Surrogate-model predictions for real and hypothetical materials (not simulated directly)

When an AgNi/a-SiO2 gate stack is calculated with ML-r2SCAN meta-GGA (remark: a learned potential made the glass), the work of adhesion Wad for rigid separation is 0.2 J/m².